# Estimates from a network trained on simulations for materials that may not exist (not simulated directly)

| Formula | Theory | Remark | Young's modulus (Y) [GPa] |
|---|---|---|---|
| a-Ga₀.₆₈Sn₀.₃₂O₁.₆₆ | ML-r²SCAN+rVV10 | a learned potential made the glass | 128 |
| a-Al₀.₄₈Te₀.₃Ca₀.₂₂O₁.₅₄ | ML-r²SCAN+rVV10 | a learned potential made the glass | 76 |
| a-Pb₀.₉₁La₀.₀₉O₁.₀₄₅ | ML-r²SCAN+rVV10 | a learned potential made the glass | 31.6 |
| a-In–Te (40 at.% In and 60 at.% Te) | ML-r²SCAN+rVV10 | a learned potential made the glass | 27.3 |
| amorphous Fe87B5Co4Ga4 | ML-r2SCAN | a learned potential made the glass; the modulus is about 15% above a fully relaxed glass's | 145 |
| amorphous Sb13Ge16Se63Te8 | ML-r²SCAN+rVV10 | a learned potential made the glass | 15.9 |
| Fe₀.₅₄Co₀.₂₂Zn₀.₁₃Si₀.₁₁ metallic glass | ML-r2SCAN | a learned potential made the glass; the modulus is about 15% above a fully relaxed glass's | 142 |
| amorphous Sr84H16 at 2.364 g/cm³ | ML-r²SCAN+rVV10 | a learned potential made the glass | 27.7 |
| Ta₀.₅₈Fe₀.₃₇W₀.₀₅ metallic glass | ML-r2SCAN | a learned potential made the glass; the modulus is about 15% above a fully relaxed glass's | 147 |
| a-In₀.₄₈Ta₀.₄₈Zn₀.₀₄O₁.₉₆ | ML-r²SCAN+rVV10 | a learned potential made the glass | 101 |
| amorphous Ni61B30Si9 oxide | ML-r²SCAN+rVV10 | a learned potential made the glass | 80 |
| Co₀.₅₄Nb₀.₂Mo₀.₁₄Ni₀.₁₂ metallic glass | ML-r2SCAN | a learned potential made the glass; the modulus is about 15% above a fully relaxed glass's | 155 |
| a-Na₀.₉₁Zr₀.₀₉O₀.₆₃₅ | ML-r²SCAN+rVV10 | a learned potential made the glass | 39.6 |
| a-Mg₀.₆₈Si₀.₂₈Sr₀.₀₄O₁.₂₈ | ML-r²SCAN+rVV10 | a learned potential made the glass | 109 |
| a-Sn₀.₂₇In₀.₁Te₀.₆₃ | ML-r²SCAN+rVV10 | a learned potential made the glass | 24.4 |
| a-SiAlOxNy (Si:Al = 54:46, O:N = 51:49) | ML-r²SCAN+rVV10 | a learned potential made the glass | 180 |
| a-Ge₀.₁₉B₀.₂₄Te₀.₂₁S₀.₃₆ | ML-r²SCAN+rVV10 | a learned potential made the glass | 24.7 |
| amorphous Si53Zr47 oxide | ML-r²SCAN+rVV10 | a learned potential made the glass | 85 |
| Fe₀.₆Ca₀.₁₇B₀.₂₃ metallic glass | ML-r2SCAN | a learned potential made the glass; the modulus is about 15% above a fully relaxed glass's | 95 |
| a-Al₀.₅Hf₀.₂₉Y₀.₁₂Si₀.₀₉O₁.₆₉ | ML-r²SCAN+rVV10 | a learned potential made the glass | 136 |
| a-Y₀.₇₂Al₀.₂₈O₁.₅ | ML-r²SCAN+rVV10 | a learned potential made the glass | 116 |
| amorphous Zr37Co22Cu11W30 | ML-r2SCAN | a learned potential made the glass; the modulus is about 15% above a fully relaxed glass's | 110 |
| amorphous Fe81Sr19 oxide | ML-r²SCAN+rVV10 | a learned potential made the glass | 82 |
| amorphous Bi48Te40Al12 oxide | ML-r²SCAN+rVV10 | a learned potential made the glass | 45.3 |